According to ML-r2SCAN+rVV10 with HSE06 band edges, Ru(0001) on C(111) (diamond structure) has a Schottky barrier to the conduction band of 4.04 eV.